Learned estimates of DFT results for possibly hypothetical materials (not simulated directly)

Within ML-r2SCAN+rVV10 with HSE06 band edges, an OsSi(100) (P2$_{1}$3)/TaON(11-1) (P2$_{1}$/c) stack is found to have a valence-band offset (OsSi minus TaON) of 2.36 eV.
A neutral Tl vacancy in Ca8Y4TlInSe8 (C2) (Tl-rich) was studied in ML-DFT-r2SCAN, where its ΔE$_{f}$ equals 1.37 eV.
Within ML-DFT-r2SCAN, CaAlAsO (No. 186) is found to have an estimated bandgap of 2.44 eV.
MgAuCu2 intermetallic (P-1, no. 2) was studied in ML-DFT-r2SCAN, where its ΔE$_{f}$ equals -0.21 eV per atom.
Within ML-DFT-r2SCAN, ScCaAsO (P21) (remark: without LO-TO splitting) is found to have a highest phonon wavenumber at q = 0 (without LO–TO splitting) of 546 cm-1.
Within ML-DFT-r2SCAN, the (11-20) surface of Ba2AgGa (R3m) is found to have a WF of 2.46 eV.
Within ML-DFT-HSE06, Te on Sb's site in PtSiSb (Pbca) (remark: further charges may be stable) is found to have a transition level ε(+/0) measured from the VBM of 0.34 eV.
the KCuSe$_{2}$ (011) surface (No. 47) was studied in ML-r2SCAN+rVV10, where its surface energy equals 0.33 J m⁻².
Li$_{17}$H$_{13}$CuN$_{3}$O$_{6}$ (No. 5) was studied in ML-r2SCAN+rVV10, where its compression modulus equals 39.2 GPa.
ZrCuGe$_{3}$P$_{9}$Au$_{7}$ (No. 13) was studied in ML-DFT-r2SCAN, where its resistivity ρ at 300 K equals 62 μΩ·cm.
Within ML-r2SCAN+D3, glassy Si$_{27}$S$_{73}$ (at.%) (remark: a learned potential made the glass) is found to have an E$_{form}$ of -0.53 eV per atom.
Interstitial H (H$_{i}$) in Se (No. 152) was studied in ML-r2SCAN+rVV10 with HSE06 band edges (remark: further charges may be stable), where its transition level ε(+/0) measured from the VBM equals 0.66 eV.
Gd$_{2}$RuCd (No. 123) was studied in ML-DFT-r2SCAN, where its resistivity ρ at 300 K equals 25.5 μΩ·cm.
Within ML-r2SCAN with HSE06 band edges, interstitial S (S$_{i}$) in Al$_{2}$GeSe (No. 122) (in the growth that favours it most) (remark: further charges may be stable) is found to have a formation energy (E$_{F}$ = E$_{g}$/2) of 2.85 eV.
samarium aluminum carbide (SmAl2C2) (Pnma, no. 62) was studied in ML-DFT-r2SCAN (remark: 4f levels left out), where its estimated bandgap equals 0.00 eV.
Within ML-r2SCAN+rVV10, Ba6Te2As6Se19 (Pmma) is found to have a conduction-band effective mass of 0.54 m0.
Within ML-r2SCAN+rVV10, the TiN(001)/TiB(210) interface (remark: this method failed a lab check) is found to have a work of separation W$_{sep}$ of 2.33 J m⁻².
Within ML-r2SCAN and HSE06, CaCuGe$_{4}$O$_{10}$ (No. 130) is found to have a static dielectric constant ε$_{0}$ of 7.9.
Within ML-DFT-r2SCAN, La$_{10}$Mn$_{4}$FeSn$_{7}$ (No. 8) is found to have a compression modulus of 52 GPa.
Within ML-DFT-r2SCAN, Sc$_{2}$PTe (No. 160) is found to have a plasma frequency of 3.08 eV.
NdSeCl (No. 14) was studied in ML-r2SCAN+rVV10, where its effective mass of holes equals 0.79 m0.
Within ML-DFT-HSE06, Mg-site Al (Al$_{Mg}$) in Li$_{2}$MgBr$_{4}$ (No. 65) (remark: further charges may be stable) is found to have a transition level ε(+/0) measured from the VBM of 4.35 eV.
Within ML-DFT-r2SCAN, CsLiMnSe$_{2}$ (No. 119) is found to have an optical dielectric constant calculated with r2SCAN of 4.52.
Pnma YF3(010) on P-31m CaSb2O6(10-12) was studied in ML-r2SCAN+rVV10 with HSE06 band edges, where its valence-band offset (YF$_{3}$ minus CaSb$_{2}$O$_{6}$) equals -2.15 eV.